Predictions of a model fitted to DFT for known or invented materials

formula	symmetry	case	method	remark	result
cubic TiN(100)/chalcopyrite-type CuPN₂(101) interface	-	-	ML-r2SCAN+rVV10	this method failed a lab check	work of separation 2.0 J/m²
Mn5Si3-type Y₅Si₃(0001)/bcc Cr(100) interface, lattice match 2	-	-	ML-r2SCAN+rVV10	this method failed a lab check	work of separation 2.6 J/m²
CdPa2O6	Immm	(101) surface	ML-DFT (r2SCAN)	-	surface energy 0.8 J/m2
Ti₅ScRh₆	Cmmm	-	ML-DFT (r2SCAN)	-	plasma frequency 4.5 eV
La₇Sb₅Te₆	P4/mmm	-	ML-r2SCAN+rVV10	-	bulk modulus 58 GPa
In₀.₆₂₅Ga₀.₃₇₅As/In₀.₅Al₀.₁₂₅Ga₀.₃₇₅As₀.₈₁₂₅Sb₀.₁₈₇₅ on InAs(001)	-	-	ML-HSE06 + spin-orbit coupling	this method failed a lab check	electron barrier from the first layer into the second 0.2 eV
YPSe3S	P-1	S vacancy	ML-hybrid DFT (HSE06)	further charges may be stable	transition level above valence band (+1/0) 0.6 eV
amorphous Zn80Ge15Ga5 oxide	-	-	ML-r2SCAN+rVV10	a learned potential made the glass	density 5.3 g/cm³